{"compound": "Mg2AlIn2Te3As9", "space_group": "P-1", "method": "ML-r2SCAN+rVV10 and r2SCAN", "elastic constant C33 [GPa]": 61}
{"compound": "Th4Rh12CN", "space_group": "P4/m", "method": "ML-DFT (r2SCAN)", "elastic constant C33 [GPa]": 285}
{"compound": "Nd4Te2SeS", "space_group": "Pm", "method": "ML-r2SCAN+rVV10", "elastic constant C33 [GPa]": 108}
{"compound": "La-Pt compound La7Pt", "space_group": "Immm", "method": "ML-DFT (r2SCAN)", "elastic constant C33 [GPa]": 50}
{"compound": "BaGeSeS2", "space_group": "P21/c", "method": "ML-r2SCAN+rVV10", "elastic constant C33 [GPa]": 56}
{"compound": "La-Zn-Nd compound La6Zn5Nd", "space_group": "Cmmm", "method": "ML-DFT (r2SCAN)", "elastic constant C33 [GPa]": 62}
{"compound": "C17H23Cl2Se3O2Zn", "space_group": "P1", "method": "ML-r2SCAN+rVV10", "elastic constant C33 [GPa]": 19}
{"compound": "V-Rh compound V6Rh5", "space_group": "Ibam", "method": "ML-DFT (r2SCAN)", "elastic constant C33 [GPa]": 345}